Approximate values from a learned model for materials that may not exist (not simulated directly)

When Y9Sr8Te4 (space group P-3m1, No. 164) is calculated with ML-r²SCAN+rVV10, the shear modulus is 17.7 GPa.
When a V2CaSrGe4O12(210) slab (space group P1, No. 1) is calculated with ML-r²SCAN+U, the ionization energy is 4.38 eV.
We ran ML-DFT-r2SCAN on a Ni2Si contact on ZnO(0001) and found that its interface energy is 0.45 J/m².
When a Mg-on-Sr antisite in Bi2MgSr2 (space group Cmc21, No. 36) (in the growth that favours it most) is calculated with ML-r²SCAN+rVV10 with HSE06 band edges (remark: further charges may be stable), the formation energy with Fermi level in mid gap is 0.71 eV.
When amorphous B51H26N23 at 1.638 g/cm³ is calculated with ML-r²SCAN+rVV10 (remark: a learned potential made the glass), the formation energy is -0.43 eV/atom.
When ZnTiVP3O12 (space group Cc, No. 9) is calculated with ML-DFT-HSE06, the estimated band gap is 2.57 eV.
When C12H14N2ScO4 (space group Pmc21, No. 26) is calculated with ML-r²SCAN+rVV10, the bulk modulus is 17.7 GPa.
We ran ML-r²SCAN+D3 on a-Sb35S65 (at.%) (remark: a learned potential made the glass) and found that its estimated gap without tail states is 1.60 eV.
We ran ML-r²SCANh on In31LaO48 (space group R3, No. 146) and found that its formation energy is -1.86 eV per atom.
We ran ML-HSE06 with spin–orbit coupling on the Ga0.9375In0.0625As/Ga0.0625Al0.9375As heterojunction, coherently strained to (001)-oriented GaAs (remark: this method failed a lab check) and found that its hole barrier from the first layer into the second is 0.58 eV.
We ran ML-DFT-HSE06 on the (102) surface of Ag2CdSnS4 (space group I-42m) (from the bulk band edges) and found that its ionization energy is 6.34 eV.
When CdBi4S7 (space group P-3m1, No. 164) is calculated with ML-r²SCAN+rVV10, the shear modulus is 21.2 GPa.
When C11H4O3Te2 (space group P21, No. 4) is calculated with ML-r²SCAN+rVV10, the formation energy is -0.09 eV per atom.
When hexagonal Ta2GaC(0001)/rhombohedral MoS2(0001) is calculated with ML-r²SCAN+rVV10 with HSE06 band edges (remark: this method failed a lab check), the electron barrier is 0.63 eV.
We ran ML-r²SCAN and r²SCAN+rVV10 on InCd2AgSe4 (space group Cm, No. 8) and found that its static dielectric constant is 11.5.
When a SrO(10-10) slab (space group P63/mmc, No. 194) is calculated with ML-DFT-r2SCAN, the ionization energy is 3.23 eV.
When a TaAl3 contact on AlN(000-1) is calculated with ML-r²SCAN with HSE06 band edges (remark: this method failed a lab check), the electron barrier is 1.66 eV.
When the Ga0.3125Al0.6875Sb/Al0.6875In0.3125As heterojunction, coherently strained to (001)-oriented InP is calculated with ML-HSE06 with spin–orbit coupling (remark: this method failed a lab check), the electron barrier from the first layer into the second is -0.14 eV.
We ran ML-r²SCAN+rVV10 on face-centered cubic Al(100) on Fe2P-type Pd2Si(11-21) (remark: this method failed a lab check) and found that its work of separation is 2.76 J/m².
We ran ML-DFT-r2SCAN on TiZnGe3O9 (space group Pm, No. 6) and found that its electronic permittivity by r2SCAN is 4.57.
When a Ga3Hf5C(10-12) slab (space group P63/mcm, No. 193) is calculated with ML-DFT-r2SCAN, the surface energy is 2.07 J/m².
We ran ML-DFT-HSE06 on a Li-on-Ta antisite in V3TaLi4O12 (space group R3, No. 146) (remark: further charges may be stable) and found that its transition level above valence band (+1/0) is 1.57 eV.
We ran ML-DFT-r2SCAN on a MoNb5(010) slab (space group C2/m, No. 12) and found that its work function is 4.57 eV.
When RuPd5Ni5Co (space group R-3m, No. 166) is calculated with ML-DFT-r2SCAN, the plasma frequency is 5.15 eV.
When amorphous Al62Mo38 oxide is calculated with ML-r²SCAN with HSE06's shift (remark: a learned potential made the glass; this method failed a lab check), the estimated Tauc gap is 4.03 eV.
When a dilute Pt solute in Ce (space group P63/mmc) is calculated with ML-DFT-r2SCAN, the heat of solution from its element is -1.42 eV.
When ZnNiGeO9P2 (space group Pnma, No. 62) is calculated with ML-r²SCAN+U, the hole mass is 4.9 m_e.
We ran ML-DFT-r2SCAN on a-Sc2O3-Al2O3 (molar ratio 76:24) (remark: a learned potential made the glass) and found that its static dielectric constant is 17.3.
When C4H2O4Ge (space group P21/c, No. 14) is calculated with ML-r²SCAN+rVV10, the electron effective mass is 3.8 electron masses.
We ran ML-DFT-r2SCAN on a-Al2O3 with a Ba3Al overlayer (remark: a learned potential made the glass; this method failed a lab check) and found that its effective work function is 3.23 eV.
We ran ML-DFT-r2SCAN on As in Ti at 750 K and found that its free energy of segregation to grain boundaries is -0.46 eV.
We ran ML-HSE06 on a learned potential's paths on Bi migration by the vacancy mechanism in Bi2Te2S (space group R-3m) (charge: 3, path: the easiest) and found that its migration barrier is 1.34 eV.